Estimates, from a fitted model

# ML-estimated bulk modulus [GPa]; ML-estimated shear modulus [GPa]; ML-estimated enthalpy of formation [eV/atom]
YCo4P12: 152 111 -0.57
Ti0.55V0.45: 122 30.7 -0.01
Mo3As7: 153 90 -0.27
MgTeMn2O7: 126 68 -1.97
P-3m1 Ba(RbO)2: 31.8 13.9 -1.87
KCaMg2F7: 69 37.3 -3.83
Ba0.98La0.02: 9.4 5.5 -0.02
SrCaP: 44.5 25.7 -1.05